Machine-learning estimates (not simulated directly).

La3CaRh4 (P4/mmm) by ML-DFT-r2SCAN → plasma frequency 3.9 eV
tetragonal Mo3Ta (P4/nmm) by ML-DFT-r2SCAN → plasma frequency 6.8 eV
monoclinic Sn2Cu5In3CeLa4 (C2/m) by ML-DFT-r2SCAN → plasma frequency 2.0 eV
CaNiPdP2 (I-4m2) by ML-DFT-r2SCAN → plasma frequency 4.8 eV
Mg5In2Si (Immm) by ML-DFT-r2SCAN → plasma frequency 6.3 eV
tetragonal Co13Ga11Ge11 (I-42d) by ML-DFT-r2SCAN → plasma frequency 2.3 eV
tetragonal RhZn8 (I4/mmm) by ML-DFT-r2SCAN → plasma frequency 6.7 eV
monoclinic Al2MoTi (P2_1/m) by ML-DFT-r2SCAN → plasma frequency 3.1 eV
La2Al21Ge3Ir12 (P4/m) by ML-DFT-r2SCAN → plasma frequency 3.0 eV
BiZr2N3 (Immm) by ML-r2SCAN, from the Fermi surface → mean plasma frequency 5.0 eV
tetragonal ZnPtGe (P4/nmm) by ML-r2SCAN, from the Fermi surface → mean plasma frequency 6.6 eV
tetragonal Pd5MoGe4 (P4/mmm) by ML-DFT-r2SCAN → plasma frequency 5.1 eV
cubic AlRh4Fe3 (Im-3m) by ML-DFT-r2SCAN → plasma frequency 4.4 eV
trigonal Zn2Ag2Ba3P4 (P-3m1) by ML-r2SCAN+rVV10 → plasma frequency 0.6 eV
LaAu11Zn (C2/m) by ML-DFT-r2SCAN → plasma frequency 4.6 eV
tetragonal In2AgY6 (P4_2/mnm) by ML-DFT-r2SCAN → plasma frequency 1.7 eV
monoclinic Nb3Zr15C5N10 (P2_1/m) by ML-DFT-r2SCAN → plasma frequency 3.2 eV
trigonal Y4Ba5 (P-3) by ML-DFT-r2SCAN → plasma frequency 1.2 eV
monoclinic Ru5NiNb4 (C2/m) by ML-r2SCAN, from the Fermi surface → mean plasma frequency 3.1 eV
Ta2Fe2Pt (P4/mbm) by ML-DFT-r2SCAN → plasma frequency 3.0 eV
NdSc7Al8Zn7Au8 (P4/mmm) by ML-DFT-r2SCAN → plasma frequency 3.6 eV
trigonal AlFe8V3 (P-3m1) by ML-DFT-r2SCAN → plasma frequency 3.0 eV
cubic Au7AlTi2Ba (Im-3m) by ML-DFT-r2SCAN → plasma frequency 3.0 eV
LaCr2As2 (I4/mmm) by ML-DFT-r2SCAN → plasma frequency 2.9 eV
orthorhombic PdMg2Sc (Cmcm) by ML-DFT-r2SCAN → plasma frequency 4.0 eV
hexagonal Au4Pd18BiCu (P-6m2) by ML-DFT-r2SCAN → plasma frequency 3.8 eV
BaYAuGe3 (Cmm2) by ML-DFT-r2SCAN → plasma frequency 3.0 eV
Ca8Zn4Ga2Ag5Ge (C2/m) by ML-DFT-r2SCAN → plasma frequency 3.0 eV
tetragonal Ir6Ga6In3Mg3Y2Sr4 (P4mm) by ML-DFT-r2SCAN → plasma frequency 3.2 eV
Pd5Sn3 (Cmmm) by ML-DFT-r2SCAN → plasma frequency 5.4 eV
orthorhombic SnAg3CuSr (Pmm2) by ML-DFT-r2SCAN → plasma frequency 4.6 eV
KFeBi2Sb (Pmma) by ML-r2SCAN+rVV10 → plasma frequency 2.6 eV